Estimates, from a fitted model

Columns: ML-estimated temperature of fusion [K]; ML-estimated thermal conductivity λ [W/(cm K)]; ML-estimated bulk modulus [GPa]; ML-estimated hardness H [HV]
CaLu2Cu8 is 1174 0.499 91 437
NiSb5 is 786 0.209 63 271
AgNaZnSe2 is 1115 0.0072 38.3 105
K2CdSi5O12 is 1395 0.0198 59 584
Rb9Nd3Sb2Br24 is 854 0.00280 13.8 66
GdTlLi2Se3 is 1265 0.0099 36.4 159
Ca0.7Sr0.3F2 [No. 225] is 1580 0.0419 76 181
Ba2Zr2Rh3 is 1247 0.062 54 341
Re2Ag7 is 1296 0.280 133 205
Cd2Ge is 711 0.121 59 212
Mg2NiGe is 1142 0.305 78 458
Nb5Sn3 is 2045 0.074 150 551
IrF4 (iridium(IV) fluoride) [No. 19] is 575 0.0305 28.8 380
CuGe2InSe6 is 971 0.0117 34.8 240
YbNdO3 is 2591 0.0322 150 869
SrIrF6 is 873 0.0159 42.1 340
BaCl2O6 is 619 0.0156 26.7 114
Na2FeZrS4 is 1332 0.0161 51 213
La3CrGaO7 is 2106 0.0209 126 830
AgSi4 is 969 0.092 92 602
K8TiO6 is 1127 0.0146 38.9 168
LuMg2 is 1151 0.254 48.3 239
Sr2Mg(BO2)6 is 1339 0.0348 75 644
Na0.75Cs0.25H2N is 506 0.0202 17.8 174
CaCu2 is 981 0.83 64 313
Rb3CdBr5 is 812 0.0065 13.3 33.6
EuMgSe4As is 1082 0.0093 38.3 174
Eu2Rh3Se3Cl7 is 915 0.0126 40.6 221
ScI3 (scandium(III) iodide) is 1009 0.0124 13.9 105
Sr4Tb2TiPt5 is 1559 0.0404 72 379
Ba2LuTaO6 (barium lutetium tantalate) is 2913 0.0380 158 928
CuI2 is 649 0.0148 17.6 81